Estimated by a model fitted to DFT

monoclinic ZrO₂, Ga-for-Zr substitution adjacent to a vanadium interstitial defect by ML-predicted HSE06 => E_b ((Ga_Zr-vanadiumᵢ) (q = -1) formed from Ga_Zr (q = -1) + vanadiumᵢ (q = 0), positive = bound) 0.68 eV
3C-GaP, C_Ga–Te_P by ML-HSE06 => E_b (E_F at midgap, positive = bound) 0.31 eV
4H-SiC (space group P63mc), Cl on C's site next to interstitial Cl by estimated HSE06 => E_b (neutral defects, positive = bound) 2.6 eV
monoclinic HfO₂, C_Hf–W_Hf by ML-HSE06 => E_b ((C_Hf-W_Hf) (q = -3) formed from C_Hf (q = -2) + W_Hf (q = -1), positive = bound) 0.67 eV